Estimated by a model fitted to DFT

surrogate HSE06 gives the Ag_Si-Cu_i complex in alpha-quartz SiO2 (P3221) (remark: shallow levels aren't counted) a transition level above valence band (-2/-4) of 7.5 eV. ML-HSE06 gives Li on Al's site next to interstitial Li in α-Al2O3 an association energy for Li_Al(-2) + Li_i(+1) → Li_Al–Li_i(-1) of 1.53 eV. ML-predicted HSE06 gives the first-neighbour pair formed by one Cu atom in place of a host Ca atom and a vacancy on the Ca sublattice in CaF2 (Fm-3m) a fixed-charge binding energy (q = +1) of 0.97 eV. ML-estimated HSE06 gives mobile interstitial C with charge -2 in zinc-blende GaP a hopping barrier for long-range diffusion of 1.18 eV. ML-estimated HSE06 predicts that a single O atom replacing Ga paired with K occupying one Ga site at nearest-neighbour distance in crystalline InGaZnO4, with Ga and Zn ordered in rows has a pair binding energy at total charge -1 of 1.93 eV. ML-r2SCAN gives mobile interstitial B with charge -1 in HfO2 (monoclinic) an energy barrier for diffusion (excluding formation) of 1.76 eV. ML-HSE06 gives N on O's site next to interstitial Cr in bixbyite In2O3 (Ia-3) a binding energy (Fermi level at mid-gap) of 0.91 eV. ML-estimated HSE06 gives F on O's site next to Mg on Y's site in bixbyite Y2O3 a binding energy for F_O(+1) + Mg_Y(-1) → F_O–Mg_Y(0) of 0.66 eV. surrogate HSE06 gives the K interstitial and a single Ti atom replacing Si on neighbouring sites in silicon a neutral-state association energy of 0.21 eV. surrogate HSE06 predicts that the Ge interstitial as a nearest neighbour of substitutional Ru on the Ge site in germanium has an equilibrium binding energy at the valence band's top of 0.52 eV. estimated HSE06 gives a V_Ge vacancy beside substitutional scandium on the germanium sublattice in quartz-type GeO2 a complex binding energy with E_F at mid-gap of 1.62 eV. ML-estimated HSE06 predicts that one O atom in an interstitial position next to the Ga-on-P substitution in zinc-blende InP (remark: shallow levels aren't counted) has a ε(+2/+1) − E_V of 0.11 eV.